{"formula": "GaLuNb₆Si₄Ti₆", "sg": "P6̄2m", "xc": "ML-DFT-r2SCAN", "interband ε_2 at 0.75 eV": 46.9}
{"formula": "AuCaMg₂", "sg": "P4/mmm", "xc": "ML-DFT-r2SCAN", "interband ε_2 at 0.75 eV": 38.4}
{"formula": "Au₁₈FeMg₄Zr₅", "sg": "Cm", "xc": "ML-DFT-r2SCAN", "interband ε_2 at 0.75 eV": 52}
{"formula": "InPd₁₂Zn₃", "sg": "P4/mmm", "xc": "ML-DFT-r2SCAN", "interband ε_2 at 0.75 eV": 44.2}
{"formula": "NaCl-type STb", "xc": "ML-r2SCAN+rVV10", "interband ε_2 at 0.75 eV": 2.25}
{"formula": "AuPd₂Y₆", "sg": "Immm", "xc": "ML-DFT-r2SCAN", "interband ε_2 at 0.75 eV": 44.0}
{"formula": "Au₆Cu₂HfSc", "sg": "Fm3̄m", "xc": "ML-r2SCAN+rVV10", "interband ε_2 at 0.75 eV": 46.0}
{"formula": "Nb₆O₇V₂", "sg": "Fm3̄m", "xc": "ML-DFT-r2SCAN", "interband ε_2 at 0.75 eV": 33.7}
{"formula": "YCuAlGe2", "sg": "I-4m2", "xc": "ML-DFT-r2SCAN", "interband ε_2 at 0.75 eV": 29.5}
{"formula": "Pd₂SrZn₅", "sg": "Immm", "xc": "ML-DFT-r2SCAN", "interband ε_2 at 0.75 eV": 57}
{"formula": "Hg₄OSTe₂", "sg": "I4̄2m", "xc": "ML-r2SCAN+rVV10", "interband ε_2 at 0.75 eV": 4.04}
{"formula": "PtSi₂SrZr", "sg": "I4̄m2", "xc": "ML-DFT-r2SCAN", "interband ε_2 at 0.75 eV": 19.8}
{"formula": "NiPtTa₄", "sg": "P4/mcc", "xc": "ML-DFT-r2SCAN", "interband ε_2 at 0.75 eV": 57}
{"formula": "BaIn₄MgPd₂", "sg": "Amm2", "xc": "ML-DFT-r2SCAN", "interband ε_2 at 0.75 eV": 51}
{"formula": "Bi₂CuSr", "sg": "Cmcm", "xc": "ML-r2SCAN+rVV10", "interband ε_2 at 0.75 eV": 21.6}
{"formula": "Mg14Ga21Ni2Pt10", "sg": "F-43m", "xc": "ML-DFT-r2SCAN", "interband ε_2 at 0.75 eV": 63}
{"formula": "Hf₄SnTa₅Zn₄", "sg": "P4/mmm", "xc": "ML-DFT-r2SCAN", "interband ε_2 at 0.75 eV": 45.0}
{"formula": "Al₂NbSbSe₆Ta", "sg": "P6₃mc", "xc": "ML-DFT-r2SCAN", "interband ε_2 at 0.75 eV": 3.42}
{"formula": "Tc₂TlZr₃", "sg": "P4/mmm", "xc": "ML-DFT-r2SCAN", "interband ε_2 at 0.75 eV": 31.8}
{"formula": "BaAu4Sn", "sg": "C2/m", "xc": "ML-DFT-r2SCAN", "interband ε_2 at 0.75 eV": 53}
{"formula": "Pt₃Sc₂", "sg": "Fdd2", "xc": "ML-DFT-r2SCAN", "interband ε_2 at 0.75 eV": 48.8}
{"formula": "In₂Mg₃Zr", "sg": "C2/m", "xc": "ML-DFT-r2SCAN", "interband ε_2 at 0.75 eV": 43.7}
{"formula": "Si₂Th₃", "sg": "P4/mbm", "xc": "ML-DFT-r2SCAN", "interband ε_2 at 0.75 eV": 62}
{"formula": "CrCuS₄Ta", "sg": "Imma", "xc": "ML-r2SCAN+rVV10", "interband ε_2 at 0.75 eV": 6.1}
{"formula": "Mg6BTe2", "sg": "P-62m", "xc": "ML-DFT-r2SCAN", "interband ε_2 at 0.75 eV": 12.7}
{"formula": "CaGaLaPd₃Zn₄", "sg": "P6̄m2", "xc": "ML-DFT-r2SCAN", "interband ε_2 at 0.75 eV": 60}
{"formula": "MgAl6AgPd2Au2", "sg": "Immm", "xc": "ML-DFT-r2SCAN", "interband ε_2 at 0.75 eV": 52}
{"formula": "BiLa₂Ni", "sg": "Cmcm", "xc": "ML-r2SCAN+rVV10", "interband ε_2 at 0.75 eV": 21.6}
{"formula": "As₂Au₄Ba", "sg": "Cmmm", "xc": "ML-DFT-r2SCAN", "interband ε_2 at 0.75 eV": 17.2}
{"formula": "FeMn₂Ru₂Si", "sg": "Cmmm", "xc": "ML-DFT-r2SCAN", "interband ε_2 at 0.75 eV": 40.6}
{"formula": "Fe₂In₄NiPd", "sg": "Amm2", "xc": "ML-DFT-r2SCAN", "interband ε_2 at 0.75 eV": 39.8}
{"formula": "As₁₄CuMg₄Ni₇Rh₈Si₁₄", "sg": "P2₁/c", "xc": "ML-DFT-r2SCAN", "interband ε_2 at 0.75 eV": 26.2}